ML BiOBr on a Pb(110) electrode; ML-r2SCAN+rVV10; ideal work of separation (unrelaxed) 0.3 J/m2
Y2Mg3In3 [Pmmm], (121) surface plane; ML-r2SCAN; work function φ 3.8 eV
thallium iridate (Tl2Ir2O7) [Fd-3m], (211) surface plane; ML-r2SCAN; E_surf 1.4 J/m2
Li3AgTe2 [Ibam]; ML-r2SCAN+rVV10; direction-averaged phonon thermal conductivity of the isotopically pure crystal at 300 K from the Boltzmann transport equation with r2SCAN 1.3 W/(m K)
K3Rb2SnP3 [Cmce]; ML-r2SCAN+rVV10; G-modulus 12 GPa
YSi2(10-11) (P6/mmm)/Cs2HgO2(001) (I4/mmm) Schottky contact; ML-r2SCAN+rVV10 with HSE06 band edges (remark: this method failed a lab check); Schottky barrier Φn 2.6 eV
DyRbS2 [Pnma], dysprosium-on-rubidium antisite defect (Dy_Rb); ML-HSE06 (remark: further charges may be stable; 4f levels left out); (0/+) thermodynamic transition level above the valence band edge 3.2 eV
ML WS2 on a MoSi2(110) electrode; ML-r2SCAN+rVV10 with HSE06 band edges (remark: this method failed a lab check); Schottky barrier Φn 0.5 eV
Ba(H2SO4)2(HSO4)2 [P-1]; ML-r2SCAN+rVV10; K0 23 GPa
InxGa1−xAs (x = 0.125)/In0.375Al0.1875Ga0.4375As heterostructure, pseudomorphic on GaAs0.4375Sb0.5625(001); ML-HSE06 + SOC (remark: this method failed a lab check); band offset VBM(first layer) − VBM(second layer) 0.2 eV
CaB3Se3(SeH)5·H2Se [P-1], (001) surface plane, from the bulk band edges; ML-HSE06; valence band maximum below the vacuum level 6.0 eV
a-Al2O3/Bi3W interface; ML-r2SCAN (remark: a learned potential made the glass); work of separation W_sep without relaxation 0.2 J/m2
ML ZrSe2 on a Tl(0001) electrode; ML-r2SCAN+rVV10 with HSE06 band edges (remark: this method failed a lab check); Schottky barrier Φn 0.2 eV
Nb2Se3(10-1) (P2_1/m)/HoNiSb(110) (F-43m) Schottky contact; ML-r2SCAN+rVV10 with HSE06 band edges (remark: this method failed a lab check; 4f levels left out); Schottky barrier Φn 0.3 eV
amorphous As35Sb29Se36; ML-r2SCAN with HSE06's shift (remark: a learned potential made the glass; this method failed a lab check); estimated band gap energy by the Tauc method 0.9 eV
ScRu2B [P6222], neutral B vacancy, B-rich; ML-r2SCAN; E_form 2.2 eV
MoB [I41/amd], (112) surface; ML-RPBE; energy of carbon adsorption with the revised Perdew–Burke–Ernzerhof (RPBE) functional 1.9 eV
AuAl2/4H-SiC(000-1) Schottky contact; ML-r2SCAN; interfacial energy σ 1.9 J/m2
amorphous TiO2–Sc2O3–Nb2O5–Ta2O5 (51.9 mol% TiO2, 20.7 mol% Sc2O3, 17 mol% Nb2O5, 10.4 mol% Ta2O5); ML-r2SCAN+rVV10 (remark: a learned potential made the glass); formation energy relative to the pure elements -3.3 eV per atom
Fm-3m BaF2(111) on Fddd TiSi2(001), fit 2; ML-r2SCAN+rVV10 (remark: this method failed a lab check); work per unit area to separate the interface into two free surfaces 0.9 J/m2
Zn16IrSi15O48 [P1], (010) surface plane; ML-r2SCAN; E_surf 1.0 J/m2
MnRu on amorphous HfSiO4; ML-r2SCAN (remark: a learned potential made the glass); work of separation W_sep without relaxation 1.2 J/m2
Pr2MgGe2 [P4/mbm]; ML-PBEsol; resistivity ρ at 300 K 50 micro-ohm cm
V3B2 on InGaAs2(001); ML-r2SCAN; interfacial energy σ 1.3 J/m2
Ho3BeTl3HgS8 [P21/m]; ML-r2SCAN+rVV10; hole effective mass 0.7 mₑ
CaFeTi2O6 [R3]; ML-r2SCAN; ion-clamped dielectric constant 5.9
fcc platinum, isolated Mo impurity; ML-r2SCAN; solution enthalpy referenced to the pure solute element -1.8 eV
VFeCo4Ga2 [I4_1/amd]; ML-r2SCAN; resistivity ρ at 300 K 32 micro-ohm cm
PbSnxTi1−xO3 (x = 0.5)/SrZrO3 heterostructure, pseudomorphic on K0.5Ag0.5TaO3(001); an ML model of a dielectric-dependent hybrid + SOC (remark: this method failed a lab check); band offset CBM(second layer) − CBM(first layer) 1.5 eV
TiB [Pmm2], (111) surface; ML-r2SCAN; DFT-r2SCAN adsorption energy of atomic nitrogen -2.7 eV
a-ZrO2/crystalline MoZrN2 interface, with 7 O/nm² at the interface; ML-r2SCAN (remark: a learned potential made the glass); work of separation W_sep without relaxation 4.4 J/m2
Rb2BrCl5 [P21/m], (101) surface, from the bulk band edges; ML-HSE06; valence band maximum below the vacuum level 7.1 eV